Estimates from a network trained on simulations for materials that may not exist (not first-principles results).

Compound, Functional, Remark, Tensile modulus [GPa]
Fe0.43Co0.41B0.13Ta0.03 metallic glass, ML-r2SCAN, a learned potential made the glass; the modulus is about 15% above a fully relaxed glass's, 168
amorphous Ga51Zn26In23 oxide, ML-r²SCAN+rVV10, a learned potential made the glass, 105
amorphous Ga60Mg40 oxynitride with 74% N, ML-r²SCAN+rVV10, a learned potential made the glass, 135
a-Ge0.45S0.26Te0.24Se0.05, ML-r²SCAN+rVV10, a learned potential made the glass, 27.8